About these data: all values are estimated by a machine-learned model of the named method and are neither calculated nor measured. Some random noise has been added.

Within ML-predicted r2SCAN+rVV10, the relaxed film-substrate work of separation for wurtzite-type ZnO(10-10) covered first with an amount of H equivalent to 1/4 ML and then with Sn(100) (remark: this method failed a lab check: a work of adhesion's change between two substrates) comes to about 0.7 J/m2.
The ML-predicted r2SCAN separation energy per unit area (after relaxation, impurity kept on the side that minimizes the energy) for BeO(10-10) (wurtzite structure) covered first with an amount of O equivalent to 1/4 ML and then with Pd(111) (remark: not checked against measurements) is 0.79 J/m².
Going by ML-predicted r2SCAN+rVV10, the work of separation (relaxed, with the impurity staying on whichever surface gives the lower energy) for Au(001) bonded to Pd2Si(11-21) (Fe2P structure) with 2.8e14 F atoms per square centimetre in between (remark: this method has passed no lab check, and failed one on pairs that react) should be 1.9 J/m2.
Based on ML-predicted r2SCAN+rVV10, the relaxed separation work for CuAu(101) deposited over 8.0e14 atoms/cm² of N on B-ended aluminium diboride-type NbB2(0001) (remark: this method has passed no lab check, and failed one on pairs that react) is estimated at 0.6 J/m2.
Modelling a film of RuAl(110) on WC-ended ζ-Fe2N-type W2C(110) with an amount of Ti equivalent to 0.75 ML at the interface (remark: not checked against measurements) with ML-predicted r2SCAN, one finds that the relaxed separation work (lower of the values for leaving the impurity on the film or on the substrate) is 4.35 J/m2.
